Surrogate-model predictions

When an extra, interstitial Ni atom beside a vacancy on the O site in beta-Ga2O3 is calculated with ML-HSE06 (remark: shallow levels aren't counted), the +2/+1 thermodynamic level (from VBM) is 2.63 eV. When Ag migration by the interstitial mechanism in HfSiO4 (I41/amd) (zircon-type, charge +2) is calculated with ML-predicted HSE06, the migration enthalpy is 0.29 eV. We ran ML-estimated HSE06 on a nearest-neighbor pair of interstitial K and Sn substituting for Si in α-quartz SiO2 (P3221) and found that its binding energy (positive if they attract) (Sn_Si(0) + K_i(+1) → Sn_Si–K_i(+1)) is 0.22 eV. We ran estimated HSE06 on N substituting for O adjacent to As occupying one O site in monoclinic ZrO2 and found that its binding energy (positive if they attract) (As_O(-1) + N_O(-1) → As_O–N_O(-2)) is -0.08 eV. We ran estimated HSE06 on W on interstitial sites [+4] in SnO (tetragonal) and found that its migration barrier is 1.43 eV. We ran ML-predicted HSE06 on Mg replacing an Al atom paired with Sn substituting for Al in alpha-Al2O3 (R-3c) and found that its binding energy (positive if they attract) (Mg_Al(-1) + Sn_Al(+1) → Mg_Al–Sn_Al(0)) is 0.57 eV. When a Cr_i interstitial paired with an extra, interstitial Fe atom in cubic Sc2O3 is calculated with surrogate HSE06 (remark: shallow levels aren't counted), the location of ε(+1/0) above the valence band edge is 4.16 eV. When S on As's site next to Ti on In's site in CuAu-I ordered InGaAs2 (P-4m2) (an ordered alloy) is calculated with ML-predicted HSE06 (remark: shallow levels aren't counted), the transition level above valence band (+2/0) is 0.52 eV. When a vacancy left by a missing Ga atom and Mo at a site normally held by Ga on neighbouring sites in zinc-blende GaAs is calculated with ML-HSE06 (remark: shallow levels aren't counted), the E(+1/0) − E_VBM is 0.01 eV. We ran surrogate HSE06 on As on the N site paired with interstitial Co in wurtzite GaN (remark: shallow levels aren't counted) and found that its energy of the +3/+2 transition above the valence band top is 0.44 eV. When the W_Be-Y_Be complex in bromellite (BeO) is calculated with ML-estimated HSE06, the binding energy (Fermi level at mid-gap) is -0.39 eV. We ran ML-estimated HSE06 on the first-neighbour pair formed by the F_N substitutional defect and an interstitial Cu atom in bulk hexagonal BN (remark: shallow levels aren't counted) and found that its ε(0/-1) measured down from the conduction band edge is 1.61 eV.